Rough figures, taken from calculations and perturbed at random

formula & symmetry & case & theory & remark & result \\
\hline
C & Fd-3m & nearest-neighbour pair of an extra H atom between lattice sites and substitutional B on the C site & approximate HSE06 & - & complex binding energy, B_C(-1) + H_i(0) → B_C–H_i(-1) 0.26 eV \\
wurtzite GaN & - & F at an interstitial site and the F interstitial on neighbouring sites & approximate HSE06 & F_i can rearrange into a lower defect & energy lowering upon pairing, F_i(-1) + F_i(0) → F_i–F_i(-1) 1.91 eV \\
monoclinic ZrO2 & - & Mg on the Zr sublattice and Mg substituting for Zr on neighbouring sites & approximate HSE06 & the host may rearrange around Mg_Zr–Mg_Zr(0) & complex binding energy, Mg_Zr(0) + Mg_Zr(0) → Mg_Zr–Mg_Zr(0) 0.75 eV \\
ZnTe & F-43m & one Al atom in place of a host Zn atom next to a single N atom replacing Te & approximate HSE06 & at or just beyond a band edge in HSE06 & (0/-1) level measured from the valence band maximum 2.11 eV \\
zinc-blende GaAs & - & Si(i)^0 & approximate r2SCAN & - & migration barrier (in all three dimensions) 1.15 eV \\
zinc-blende SiGe & F-43m & interstitial H next to interstitial O, an ordered alloy & approximate HSE06 & - & stabilization energy of the pair in H_i(+1) + O_i(0) → H_i–O_i(+1) 0.84 eV \\
SiO2 & - & vacancy-mediated C_O (V_O partner) in charge state -2, α-quartz & approximate HSE06 & The r2SCAN search in the smaller supercell gave a path whose top lies 0.4 eV above this path's highest saddle in that same cell; In r2SCAN a form with the empty site further from the guest, or the host further rearranged, lies up to 0.8 eV below the lowest compact form; The r2SCAN search in 72 sites also met a path whose top is at only about 4.2 eV; The lowest form's or the saddle's largest moves, in the smaller cell and then in HSE06, add up to over 0.8 Å, so HSE06's value is less sure & migration barrier (along [0 0 1]) 4.46 eV \\
cubic ZnSe & - & complex of substitutional In on the Zn sublattice and a N atom occupying a Se site & approximate HSE06 & - & charge-neutral pair binding energy 3.38 eV \\
corundum (Al2O3) & - & C on Al's site next to Zn on Al's site & approximate HSE06 & - & energy of the 0/-1 transition above the valence band top 5.1 eV \\
SiC & F-43m & vacancy-mediated arsenic diffusion, 3C, on Si's site, paired with a vacancy of Si, charge 0, unpaired electrons: 1 & approximate r2SCAN & - & diffusion barrier (in all three dimensions) 4.09 eV \\
rhombohedral perovskite LaAlO3 & - & Sr on La's site next to interstitial H & approximate HSE06 & - & binding energy for E_F pinned at the conduction band's bottom -0.21 eV \\
InGaZnO4 & P2/m & Al on Zn's site next to Si on Ga's site, an ordered alloy & approximate HSE06 & - & pair binding energy for a Fermi level at mid-gap -0.15 eV \\
InGaAs2 & - & Br interstitial with charge -1, ordered zinc-blende & approximate HSE06 & - & rate-limiting migration barrier (within the (0 0 1) plane) 1.05 eV \\
polar orthorhombic HfO2 & - & complex of fluorine on the oxygen site and lanthanum at a hafnium site & approximate HSE06 & - & binding energy with pair and constituents neutral 4.91 eV \\
diamond-cubic Ge & Fd-3m & substitutional indium on the germanium sublattice beside substitutional carbon on the germanium sublattice & approximate HSE06 & - & binding energy for E_F pinned at the valence band's top 0.63 eV \\
2H-WSe2 & - & Cl_Se-Cl_Se pair & approximate HSE06 & - & E_B (neutral) 0.45 eV \\
bixbyite Y2O3 & - & Ca_Y-Ge_Y complex & approximate HSE06 & - & thermodynamic +2/+1 level above the valence band 0.39 eV \\
rutile SnO2 & - & Sb_Sn substitutional defect and Ga at a site normally held by Sn side by side & approximate HSE06 & - & binding energy (Fermi level at the conduction band's bottom) 0.43 eV \\
2H-MoS2 & P63/mmc & C at a site normally held by S with a single S vacancy as its nearest neighbour & approximate HSE06 & - & binding energy (positive if they attract) (between neutral defects) 1.76 eV \\
bulk hexagonal BN & - & Si at a site normally held by B next to N substituting for B & approximate HSE06 & - & binding energy (positive if they attract) (N_B(0) + Si_B(+1) → N_B–Si_B(+1)) -0.4 eV \\
MgO & Fm-3m & Ti replacing a Mg atom & approximate HSE06 & - & transition level above valence band (+1/0) 4.75 eV \\
bixbyite In2O3 & Ia-3 & molybdenum in place of one indium atom next to a hydrogen interstitial & approximate HSE06 & - & +4/+3 level, VBM-referenced 0.84 eV \\
fcc Au & - & B in interstitial configuration & approximate r2SCAN & - & hopping barrier for long-range diffusion (in all three dimensions) 0.59 eV \\
c-Si & - & nearest-neighbour pair of the Si vacancy and the Ga_Si substitutional defect & approximate HSE06 & - & binding energy (Fermi level at the valence band's top) 1.59 eV \\
zinc-blende GaP & - & missing Ga atom & approximate HSE06 & v_Ga can rearrange into a lower defect & E(-1/-2) − E_VBM 0.87 eV \\
antiferrodistortive SrTiO3 & - & Al on the Ti site paired with a Sc atom occupying a Ti site & approximate HSE06 & sensitive to the host's soft mode; the perfect host can distort, which the reference lacks; the host may rearrange around Al_Ti–Sc_Ti(0) & energy lowering upon pairing, Al_Ti(+1) + Sc_Ti(-1) → Al_Ti–Sc_Ti(0) 0.43 eV \\
Hf0.5Zr0.5O2 in hafnia's polar orthorhombic form, with Hf and Zr in alternate (001) planes & - & Sc at a Hf site paired with Y substituting for Zr & approximate HSE06 & - & binding energy (positive if they attract) (Sc_Hf(-1) + Y_Zr(-1) → Sc_Hf–Y_Zr(-2)) 0.09 eV \\
ZrSiO4 & I41/amd & one H atom in an interstitial position in the first coordination shell of a vacancy on the Zr sublattice & approximate HSE06 & the host may rearrange around v_Zr–H_i(+2); a lower state of v_Zr–H_i(+2) may be missing; the host may rearrange around v_Zr(+1); a lower state of v_Zr(+1) may be missing & binding energy (positive if they attract) (Fermi level at the valence band's top) 1.5 eV \\
hafnon, HfSiO4 & - & +1 state of interstitial Ru atoms, unpaired electrons: 1 & approximate r2SCAN & If the spin changes on the way, to 3 unpaired electrons, the barrier in r2SCAN could be as low as 1.05 eV; If the spin changes on the way, to 3 unpaired electrons, the barrier in HSE06 could be as low as 1.08 eV & hopping barrier for long-range diffusion (along [0 0 1]) 1.12 eV \\
β-Ga2O3 & - & Be_Ga-Ti_Ga pair & approximate HSE06 & - & binding energy (positive if they attract) (Be_Ga(0) + Ti_Ga(+1) → Be_Ga–Ti_Ga(+1)) -0.31 eV \\
wurtzite AlN & P63mc & one H atom in an interstitial position directly beside a single H interstitial & approximate HSE06 & - & binding energy (positive if they attract) (H_i(-1) + H_i(+1) → H_i–H_i(0)) 1.46 eV \\
β-Si3N4 & - & first-neighbour pair formed by Ge at a site normally held by Si and Ge occupying one Si site & approximate HSE06 & Ge_Si–Ge_Si(-4) has rearranged away from the named sites; Ge_Si–Ge_Si(-4) may not be converged; some electrons of Ge_Si–Ge_Si(-4) may be the host's own & association energy for Ge_Si(-2) + Ge_Si(-2) → Ge_Si–Ge_Si(-4) -1.45 eV \\